Estimates for ideal, clean interfaces

cubic ScPt (111) on CrB-type NiB (110) by surrogate r2SCAN+rVV10 -> work of separation 3.65 J m⁻²